Learned estimates of DFT results:

We ran ML-DFT-r2SCAN on KCe2N3 [P63/mmc] (at 300 K) and found that its median free path (heat carriers) is 19.1 nm.

We ran ML-r²SCAN+rVV10 on Ca2Al2Te3As2Pd2 [P21] (at 300 K) and found that its median free path (heat carriers) is 10.0 nm.

We ran ML-DFT-r2SCAN on Zn2PS [P21/m] (at 300 K) and found that its median free path (heat carriers) is 35.0 nm.

We ran ML-DFT-r2SCAN on Sn3MgAu2S8 [R-3m] (at T = 300 K) and found that its median free path (heat carriers) is 5.3 nm.

We ran ML-r²SCAN+rVV10 on AuYBaTe3 [P21/m] (at T = 300 K) and found that its median free path (heat carriers) is 19.1 nm.

When Ba3LaGdS6 [R-3c] (at 300 K) is calculated with ML-r²SCAN+rVV10, the median free path (heat carriers) is 31.5 nm.

We ran ML-DFT-r2SCAN on C14H14O2Se [P-1] (at T = 300 K) and found that its median free path (heat carriers) is 12.1 nm.

We ran ML-r²SCAN+rVV10 on In4MnZnS8 [Cm] (at T = 300 K) and found that its median free path (heat carriers) is 80 nm.

We ran ML-r²SCAN+rVV10 on MgP2Se4 [C2/m] (at T = 300 K) and found that its median free path (heat carriers) is 24.0 nm.

When Rb6Te2SeCl12 [P4/mmm] (at T = 300 K) is calculated with ML-DFT-r2SCAN, the median free path (heat carriers) is 6.4 nm.

When CaCd2O3 [Imm2] (at T = 300 K) is calculated with ML-DFT-r2SCAN, the median free path (heat carriers) is 48 nm.

We ran ML-DFT-r2SCAN on Co5NaS8 [F-43m] (at T = 300 K) and found that its median free path (heat carriers) is 70 nm.

When AgYCaSe2S [Cmcm] (at T = 300 K) is calculated with ML-DFT-r2SCAN, the median free path (heat carriers) is 8.4 nm.

We ran ML-DFT-r2SCAN on Sc2Ba3N4 [C2/c] (at T = 300 K) and found that its median free path (heat carriers) is 7.0 nm.

When YSr2N2F [Pnma] (at T = 300 K) is calculated with ML-DFT-r2SCAN, the median free path (heat carriers) is 11.2 nm.

When InAl3Sb4 [Cm] (at 300 K) is calculated with ML-DFT-r2SCAN, the median free path (heat carriers) is 258 nm.

When Ga2Mg3P4 [C2/c] (at T = 300 K) is calculated with ML-r²SCAN+rVV10, the median free path (heat carriers) is 21.3 nm.

We ran ML-DFT-r2SCAN on Zn2MgN2 [P-3m1] (at T = 300 K) and found that its median free path (heat carriers) is 6.1 nm.

We ran ML-r²SCAN+U on K3CoO3 [P-1] (at 300 K) and found that its median free path (heat carriers) is 10.2 nm.

When Mo2KYO8 [I-4m2] (at T = 300 K) is calculated with ML-DFT-r2SCAN, the median free path (heat carriers) is 9.4 nm.

When VAs2O7 [Fdd2] (at T = 300 K) is calculated with ML-r²SCAN+U, the median free path (heat carriers) is 8.8 nm.

When Th2LiN3 [Fdd2] (at 300 K) is calculated with ML-DFT-r2SCAN, the median free path (heat carriers) is 52 nm.

When Mg3Cu2S3O [P-4] (at 300 K) is calculated with ML-r²SCAN+rVV10, the median free path (heat carriers) is 17.5 nm.

When ZnCaSr2O2S2 [P3m1] (at T = 300 K) is calculated with ML-DFT-r2SCAN, the median free path (heat carriers) is 21.9 nm.